Surrogate-model predictions (not calculations):

Q: What does an ML model of a dielectric-dependent hybrid + spin-orbit coupling give for β-(In0.25Ga0.75)2O3/β-Al1.25In0.25Ga0.5O3 grown on β-Al0.25In0.5Ga1.25O3(010) (remark: this method failed a lab check)?
A: The electron barrier from the first layer into the second layer is 1.07 eV.

Q: What does an ML model of a dielectric-dependent hybrid + spin-orbit coupling give for yttrium indium oxide/lead hafnate grown on BiScO3(001) (remark: this method failed a lab check)?
A: The electron barrier from the first layer into the second layer is -0.91 eV.